Estimated by a model fitted to DFT

estimated HSE06 gives a Nb atom occupying a Ga site beside In at a Ga site in monoclinic Ga2O3 a binding energy of the neutral pair of 0.04 eV.
ML-predicted HSE06 gives Au replacing a C atom paired with substitutional C on the Si sublattice in 4H-SiC a complex binding energy for total charge +2 of 2.05 eV.
ML-estimated HSE06 gives the Mn interstitial as a nearest neighbour of In occupying one Si site in diamond cubic Si a Fermi-level-dependent binding energy at mid-gap of 0.98 eV.
estimated HSE06 predicts that substitutional Be on the Hf sublattice paired with Ca on the Hf site in monoclinic HfO2 (space group P21/c) has a binding energy (positive if they attract) (Be_Hf(-2) + Ca_Hf(-2) → Be_Hf–Ca_Hf(-4)) of -0.43 eV.
ML-predicted HSE06 gives the Ge_Si-Se_O pair in α-quartz SiO2 a binding energy for all-neutral constituents of 0.53 eV.
ML-predicted HSE06 predicts that substitutional Ge on the B sublattice beside C replacing a N atom in c-BN has a binding energy (attraction positive) for C_N(0) + Ge_B(+1) → C_N–Ge_B(+1) of 0.59 eV.
estimated HSE06 gives Zn at a Zr site next to a missing O atom in m-ZrO2 a binding energy of the complex formed via Zn_Zr(-2) + v_O(0) → Zn_Zr–v_O(-2) of 0.89 eV.
ML-estimated HSE06 gives the La_Zn substitutional defect as a nearest neighbour of a single Y atom replacing Zn in wurtzite ZnO an equilibrium binding energy at mid-gap of -0.39 eV.
ML-HSE06 predicts that the Ba_Ga-Br_N pair in hexagonal GaN has a pair binding energy at total charge +1 of 1.31 eV.
estimated HSE06 predicts that a Ge atom occupying a Ga site next to a Si_Ga substitution in InGaZnO4 (space group P2/m) (an ordered alloy) has a pair binding energy for a Fermi level at the conduction band's bottom of -0.3 eV.
ML-estimated HSE06 predicts that the nearest-neighbour configuration of substitutional Sb on the Al site and one K atom in place of a host Al atom in α-Al2O3 has a binding energy associated with K_Al(0) + Sb_Al(+2) → K_Al–Sb_Al(+2) of 0.76 eV.
ML-predicted HSE06 gives a Ga atom occupying an As site beside Br in place of one As atom in zinc-blende GaAs a binding energy (positive if they attract) (Br_As(+2) + Ga_As(0) → Br_As–Ga_As(+2)) of 0.25 eV.
estimated HSE06 predicts that the Si_O substitutional defect and Ta substituting for La on neighbouring sites in hexagonal La2O3 (space group P-3m1) has a fixed-charge binding energy (q = +6) of 0.19 eV.
surrogate HSE06 predicts that the W_Be substitutional defect and substitutional Br on the O site side by side in wurtzite BeO (space group P63mc) has a stabilization energy of the pair in Br_O(-1) + W_Be(-2) → Br_O–W_Be(-3) of 1.88 eV.
ML-predicted HSE06 predicts that substitutional Al on the Ge sublattice paired with Sc substituting for Ge in rutile GeO2 (space group P42/mnm) has a neutral binding energy of 0.75 eV.
surrogate HSE06 gives the 1NN complex of the Lu-on-Al substitution with Ge on the Al sublattice in wurtzite AlN (space group P63mc) a binding energy for all-neutral constituents of 0.41 eV.
estimated HSE06 gives the Ge_Si substitutional defect with one Ge atom in place of a host Si atom as its nearest neighbour in HfSiO4 (space group I41/amd) an energy released by the reaction Ge_Si(0) + Ge_Si(0) → Ge_Si–Ge_Si(0) of -0.02 eV.
estimated HSE06 gives silicon on the yttrium site beside cadmium substituting for yttrium in cubic Y2O3 an energy released by the reaction Cd_Y(+1) + Si_Y(+1) → Cd_Y–Si_Y(+2) of 0.94 eV.
estimated HSE06 predicts that a Si atom occupying a Mo site next to interstitial Li in bulk 2H-MoS2 has a pair binding energy (Si_Mo(-1) + Li_i(+1) → Si_Mo–Li_i(0)) of 0.62 eV.
ML-HSE06 predicts that Mg on In's site next to interstitial Fe in bixbyite In2O3 has a binding energy associated with Mg_In(-1) + Fe_i(+3) → Mg_In–Fe_i(+2) of 1.92 eV.
estimated HSE06 predicts that a nearest-neighbor pair of P replacing an In atom and a F_P substitution in zinc-blende InP has a fixed-charge binding energy (q = 0) of 1.83 eV.
ML-HSE06 predicts that a Ni_Zn substitution beside molybdenum replacing a zinc atom in zinc-blende ZnS has a complex binding energy with E_F at the conduction band's bottom of 0.01 eV.
estimated HSE06 predicts that Sc occupying one Mg site as a nearest neighbour of C on the O sublattice in MgO (space group Fm-3m) has a pair binding energy for a Fermi level at the valence band's top of -2.78 eV.
ML-estimated HSE06 predicts that the S_N substitutional defect and Hf occupying one Si site side by side in beta-Si3N4 (space group P63/m) has a binding energy (positive if they attract) (Hf_Si(0) + S_N(0) → Hf_Si–S_N(0)) of 0.91 eV.